Predictions of a model fitted to DFT for materials that may not exist

KSeTl in P4/nmm / ML-G0W0 with spin-orbit coupling / predicted bandgap 1.78 eV
La3Dy4ScS12 in P1 / ML-HSEsol (remark: 4f levels left out) / predicted bandgap 2.46 eV
O3SeTl2 in P-3 / ML-DD-r2SCANH with spin-orbit coupling / predicted bandgap 3.90 eV
LiY2ErSe5 in R-3m / ML-DD-r2SCANH with spin-orbit coupling (remark: 4f levels left out) / predicted bandgap 2.67 eV
BaGa2O4 in P6_3 / ML-HSE / predicted bandgap 4.87 eV
Cu2NiS8Sn3 in R-3m / ML-HSE / predicted bandgap 1.38 eV
AsNaSe2 in Pc / ML-HSE / predicted bandgap 1.69 eV
C9H10N2O4S in P21 / ML-HSE / predicted bandgap 4.30 eV
As3Br3F2Mn4O9 in Pm / ML-HSE / predicted bandgap 3.89 eV
Al2Ba6O12Te in Fmmm / ML-HSE / predicted bandgap 4.11 eV
Ga2NiO6V in C2/c / ML-HSE / predicted bandgap 2.95 eV
BLi2NO in Pmmn / ML-GW (G₀W₀@r2SCAN) / predicted bandgap 6.77 eV